According to ML-r2SCAN and HSE06, orthorhombic Cu2 F8 Th1 (I222, #23) has a maximum effective transverse piezoelectric coefficient e_31,f of 0.167 C m⁻². According to ML-r2SCAN, rhombohedral Al2 O7 P2 Sr1 (R32, #155) has a maximum effective transverse piezoelectric coefficient e_31,f of 0.38 C m⁻². According to ML-r2SCAN, orthorhombic Be1 P2 Si1 (Pca21, #29) has a maximum effective transverse piezoelectric coefficient e_31,f of 0.144 C m⁻². At the ML-r2SCAN level, orthorhombic Ag2 Ca1 S4 Si1 (Pmn21, #31) shows a maximum effective transverse piezoelectric coefficient e_31,f of 0.63 C m⁻².